Output of a DFT surrogate for materials that may not exist (not calculations).

Compound & Functional & Remark & Electron barrier [eV] \\
\hline
Hf$_3$Si$_2$(100) contact to ErAuSn(100) & ML-r²SCAN+rVV10 with HSE06 band edges & this method failed a lab check; 4f levels left out & 0.20 \\
R-3c Ni3C(01-12) on F-43m AlSb(100) & ML-r²SCAN+rVV10 with HSE06 band edges & this method failed a lab check & 1.07 \\